# Properties predicted by machine learning for possibly hypothetical materials

- Ga-doped Rh at 700 K: ML-r2SCAN free energy of segregation to grain boundaries -0.3 eV
- Sc(0001) on Ga2O3(01−12) (corundum structure): ML-r²SCAN+rVV10 (remark: this method failed a lab check) work of separation 3.9 J/m²